Neural-network predictions for known or invented materials

ML-r2SCAN with HSE06's shift predicts that melt-quenched amorphous Te₀.₅Hf₀.₅O₂ (remark: a learned potential made the glass; this method failed a lab check) has an estimated Tauc gap energy ET of 3.87 eV.

ML-r2SCAN+rVV10 predicts that the (101) surface of ZnIn2SnSb4 in I-42m (from the bulk band edges) has an ionization energy of 4.57 eV.